Estimates, from a fitted model

# ML-estimated band gap [electron volts]; ML-estimated bulk modulus [GPa]
Nb<sub>6</sub>PSb<sub>3</sub>O<sub>25</sub>: 3.57 110
AlAs<sub>3</sub>N<sub>3</sub>Br<sub>3</sub>Cl<sub>6</sub>: 3.09 11
InSb0.72As0.28: 0.12 50
Fe<sub>2</sub>Se<sub>2</sub>O<sub>7</sub>: 2.45 53
CsGaS6Sn2 [R-3m]: 2.69 25
CuIn<sub>0.95</sub>Ga<sub>0.05</sub>S<sub>2</sub>: 1.52 68
CaZn<sub>2</sub>W<sub>3</sub>O<sub>12</sub>: 3.97 120
S<sub>2</sub>V<sub>0.05</sub>W<sub>0.95</sub>: 1.94 57
Y<sub>2</sub>Tl<sub>6</sub>CuS<sub>7</sub>: 1.42 34
NaSbSe<sub>0.4</sub>S<sub>1.6</sub>: 1.64 26
La<sub>2</sub>TaBiSe<sub>2</sub>O<sub>13</sub>: 3.77 100
PrB<sub>5</sub>ClO<sub>11</sub>: 6.15 67
La<sub>3</sub>B<sub>2</sub>S<sub>6</sub>F<sub>3</sub>: 3.22 54
CsIn(IO3)4: 4.14 25
RbY<sub>2</sub>Cu<sub>3</sub>S<sub>5</sub>: 2.16 60
Ti3Mn6Ni2S20: 0.79 65
K<sub>6</sub>Ba<sub>11</sub>Ge<sub>6</sub>Se<sub>24</sub>S<sub>2</sub>: 2.34 26
As2S2.4Se0.6 [Pnma]: 2.14 15
CsSe<sub>2</sub>O<sub>6</sub>: 3.91 20
Bi0.46In1.54Te1.67S1.33: 1.04 30
RhAsO<sub>4</sub>: 1.91 130
Na3PS0.4Se3.6: 2.55 24
Sn<sub>0.75</sub>Cd<sub>0.25</sub>O<sub>2</sub>: 3.32 180
Ca2NiMoO6: 1.96 150